Estimates from a network trained on simulations for materials that may not exist (not calculations)

formula & space group & system & method & remark & result \\
\hline
Pd1 Se4 Ta2 & C2/m & - & ML-r2SCAN meta-GGA & - & bulk elastic modulus 85 GPa \\
Ag2 Cd1 S2 Se2 Sn1 & C2 & substitutional lanthanum on the tin site & an ML model of the study of a defect (r2SCAN+rVV10, against HSE06's band edges) & further charges may be stable & E_form (mid-gap Fermi level, growth conditions favoring the defect) 2.14 eV \\
Cu2 Ga1 Rb1 Se4 & I-4 & - & ML-r2SCAN+rVV10 & - & estimated energy gap 0.00 eV \\
(112) Pd8 Rh1 Sn2 surface & P4/mmm & - & ML-r2SCAN meta-GGA & - & surface energy σ 1.42 J/m2 \\
Pnma IrSi(011) on I4/mmm Ca4P2O(001) & - & - & ML-r2SCAN+rVV10 & this method failed a lab check & ideal work of separation (W_sep) 1.48 J/m2 \\
non-crystalline Zr₆Si₆₂Te₃₂ (at.%) & - & - & ML-r2SCAN+rVV10 & a learned potential made the glass & E_form 0.04 eV per atom \\
bismuth cobaltite & Pnma & antisite cobalt on the bismuth sublattice & ML-r2SCAN with HSE06 band edges & further charges may be stable & acceptor ionization energy (-/0) 1.19 eV \\
non-crystalline Mg₂₅Te₂₉S₄₆ (at.%) & - & - & ML-r2SCAN+rVV10 & a learned potential made the glass & E_form -0.57 eV per atom \\
Cs2 O16 Se3 U2 & P-42₁m & - & ML-r2SCAN meta-GGA & - & effective hole mass 21.5 m_e \\
Sb3Ti on amorphous SiO2 & - & - & ML-r2SCAN meta-GGA & a learned potential made the glass & work of adhesion W_ad for rigid separation 0.08 J/m2 \\
(01-18) Hg3 Ir3 Os4 Sc3 surface & R3m & - & ML-RPBE & - & adsorption energy of atomic sulfur at the GGA-RPBE level -2.31 eV \\
Ga2 Se5 Tl4 & P31m & - & ML-HSE06+D3 & - & estimated energy gap 1.28 eV \\
Sc6As5P & C2/m & - & ML-r2SCAN meta-GGA & - & electrical resistivity at 300 K 18.2 μΩ·cm \\
RbAg2NbS4 & I222 & (001) surface & ML-r2SCAN meta-GGA & - & valence band maximum below the vacuum level 5.36 eV \\
amorphous Si85O15 at 2.402 g/cm³ & - & - & ML-r2SCAN+rVV10 & a learned potential made the glass & elastic modulus 115 GPa \\
(20-23) Mg7 N2 Sc3 surface & P6₃/mmc & - & ML-r2SCAN meta-GGA & - & surface energy σ 1.03 J/m2 \\
As1 Ge1 Zn3 & Pmc2₁ & - & ML-r2SCAN meta-GGA & - & intraband plasma frequency 3.97 eV \\
zirconium dialuminide & Fddd & - & ML-r2SCAN meta-GGA & - & electrical resistivity at 300 K 17.6 μΩ·cm \\
AgCd3Zr3F20 & P4332 & - & ML-r2SCAN meta-GGA & - & ΔH_f -3.20 eV per atom \\
Au18 Cs3 K1 La15 Rb2 Sr6 & P-1 & - & ML-r2SCAN+rVV10 & - & estimated energy gap 0.00 eV \\
non-crystalline Si₀.₆₃Nb₀.₂₉Ca₀.₀₈O₁.₄₅₁N₀.₄₀₉ & - & - & ML-r2SCAN meta-GGA & a learned potential made the glass & static relative permittivity 9.2 \\
Ca₀.₅Pb₀.₅HfO₃/Y₀.₅Bi₀.₅ScO₃ heterostructure on KTaO₃(001) & - & - & an ML model of a dielectric-dependent hybrid+SOC & this method failed a lab check & ΔE_v (first layer relative to the second layer) 0.07 eV \\
(0001) Pt5 Rh1 Y2 surface & P-3m1 & - & ML-r2SCAN meta-GGA & - & surface energy σ 1.51 J/m2 \\
Ba16 O28 Os3 Sc4 & R-3c & - & ML-r2SCAN and HSE06 & - & optical permittivity ε_opt 4.28 \\
As2 Cr1 Cu1 S6 & P2₁/c & - & ML-r2SCAN and r2SCAN+rVV10 & - & ε(0) 11.9 \\
GeO₂(10-11) [P3₁21]/Ba₂BiSbO₆(11-20) [R-3], fit 2 & - & - & ML-r2SCAN+rVV10 with HSE06 band edges & - & ΔE_v (film relative to the substrate) -3.05 eV \\
Al1 Co1 Si3 Y1 Zn3 & C2/m & - & ML-PBEsol+SOC & - & electrical resistivity at 300 K 29.1 μΩ·cm \\
Cu1 Mg1 O6 Pt2 & Cmmm & - & ML-r2SCAN+U & - & shear modulus of elasticity 66 GPa \\
K1 Nd1 Se2 & R-3m & - & ML-r2SCAN+rVV10 & - & electron band mass 0.53 m_e \\
β-Al0.25In0.5Ga1.25O3/β-Al1.25In0.5Ga0.25O3 on β-Ga2O3(−201) & - & - & an ML model of a dielectric-dependent hybrid+SOC & this method failed a lab check & ΔE_v (first layer relative to the second layer) 0.29 eV \\
F-43m ZnTe(110) on Fm-3m CaS(100) & - & - & ML-r2SCAN+rVV10 with HSE06 band edges & - & ΔE_v (film relative to the substrate) 1.02 eV \\
(100) Al14 Ga2 S3 Te21 surface & Imm2 & from the bulk band edges & ML-HSE06 hybrid DFT & - & valence band maximum below the vacuum level 5.93 eV \\